Machine-learning estimates, not calculations

At the ML-estimated r2SCAN+rVV10 level, a film of CuAu<sub>3</sub>(100) on NiAl(110) shows an ideal work of separation (W<sub>sep</sub>) of 3.1 J/m².
According to ML-estimated r2SCAN+rVV10, Al(111) on Nb-ended Nb2AlC(0001) (211 MAX structure) (remark: this method has passed no lab check, and failed one on pairs that react) has a separation work of 4 J/m².
According to ML-estimated r2SCAN+rVV10, a film of HoHg(110) on LaRh<sub>2</sub>(110) has an ideal work of separation (W<sub>sep</sub>) of 3.1 J/m².
At the ML-estimated r2SCAN+rVV10 level, a film of Mo<sub>5</sub>Si<sub>3</sub>(100) on ThNi<sub>2</sub>(0001) shows an ideal work of separation (W<sub>sep</sub>) of 4.5 J/m².
At the ML-estimated r2SCAN+rVV10 level, a film of Hf<sub>2</sub>S(0001) on Y<sub>2</sub>BiO<sub>2</sub>(101) shows an ideal work of separation (W<sub>sep</sub>) of 2.2 J/m².
According to ML-estimated r2SCAN+rVV10, a film of Pd(100) on hexagonal NbN(10-10) has an ideal work of separation (W<sub>sep</sub>) of 2.6 J/m².
According to ML-estimated r2SCAN+rVV10, a film of Cr<sub>5</sub>B<sub>3</sub>(001) on cubic PbTiO<sub>3</sub>(100) (remark: this method failed a lab check: work of separation) has an ideal work of separation (W<sub>sep</sub>) of 4.1 J/m².
According to ML-estimated r2SCAN+rVV10, a film of AcH<sub>2</sub>(110) on Au(110) has an ideal work of separation (W<sub>sep</sub>) of 2.2 J/m².